Estimated by a model fitted to DFT

3C-SiC, O on C's site next to Pt on C's site by surrogate HSE06 (remark: shallow levels aren't counted) -> transition level above valence band (+3/+2) 0.26 eV
α-Al2O3, Fe_Al-Zn_Al pair by surrogate HSE06 (remark: shallow levels aren't counted) -> -1/-2 thermodynamic level (from VBM) 4.78 eV
beta-Si3N4 (space group P63/m), C at a site normally held by Si as a nearest neighbour of Se at a site normally held by N by ML-predicted HSE06 (remark: shallow levels aren't counted) -> energy of the +1/0 transition above the valence band top 3.13 eV
quartz (SiO2) (space group P3221), vacancy of O next to interstitial Fe by estimated HSE06 (remark: shallow levels aren't counted) -> transition level above valence band (0/-1) 7.12 eV
baddeleyite-type HfO2, Fe_Hf-H_i complex by ML-estimated HSE06 (remark: shallow levels aren't counted) -> transition level for +2/+1 relative to the VBM 0.35 eV
wurtzite AlN, one Ga atom in place of a host Al atom directly beside As on the N sublattice by ML-predicted HSE06 (remark: shallow levels aren't counted) -> +3/+2 ionization level above the VBM 0.48 eV
silicon, interstitial Co next to interstitial Si by ML-HSE06 (remark: shallow levels aren't counted) -> +1/0 charge-state transition energy above the VBM 0.56 eV
Hf0.5Zr0.5O2 in hafnia's polar orthorhombic form, with Hf and Zr in alternate (001) planes, Sr_Hf substitutional defect next to the V_Zr defect by ML-estimated HSE06 (remark: shallow levels aren't counted) -> transition level for -2/-4 relative to the VBM 2.07 eV
diamond-cubic Ge (space group Fd-3m), interstitial Cu next to interstitial Li by estimated HSE06 (remark: shallow levels aren't counted) -> E(+2/0) − E_VBM 0.64 eV
monoclinic ZrO2, 1NN complex of interstitial Cu with a vacant Zr site by estimated HSE06 (remark: shallow levels aren't counted) -> -2/-3 level, VBM-referenced 3.51 eV
bulk hexagonal BN, In_B-Zn_B complex by estimated HSE06 (remark: shallow levels aren't counted) -> thermodynamic charge transition level (+1/0) from the valence band 0.7 eV
α-quartz GeO2 (space group P3121), substitutional La on the Ge site and an interstitial Cl atom on neighbouring sites by ML-predicted HSE06 (remark: shallow levels aren't counted) -> (+2/+1) level measured from the valence band maximum 0.73 eV
β-Ga2O3, single Cr interstitial and P on the O sublattice on neighbouring sites by ML-estimated HSE06 (remark: shallow levels aren't counted) -> transition level for +3/+2 relative to the VBM 1.82 eV
2H-WSe2 (space group P63/mmc), substitutional Sc on the W site and substitutional Mn on the W site on neighbouring sites by surrogate HSE06 (remark: shallow levels aren't counted) -> transition level above valence band (0/-1) 0.4 eV
wurtzite GaN (space group P63mc), Cl_N substitution paired with a manganese atom occupying a gallium site by ML-estimated HSE06 (remark: shallow levels aren't counted) -> thermodynamic charge transition level (+2/+1) from the valence band 0.7 eV
InGaZnO4 (space group P2/m), Se_O-Te_O complex, an ordered alloy by estimated HSE06 (remark: shallow levels aren't counted) -> +3/+2 charge-state transition energy above the VBM 0.58 eV